Approximate values from a learned model for real and hypothetical materials (not calculations)

Crystal, Space group, Method, Modulus of rigidity [GPa]
Ta3W12ReNb24, "P-31m, #162", ML-r2SCAN meta-GGA, 65